Q: What does ML-DFT (r2SCAN) give for B1 Os3 Si2 Zr3 in P-62m?
A: The elastic shear modulus is 133 GPa.